Estimates for ideal, clean interfaces

Compound; Functional; Work of separation W_sep [J/m^2]
MgF₂(110) on Ba₂ZnN₂(110); ML-estimated r2SCAN+rVV10; 0.59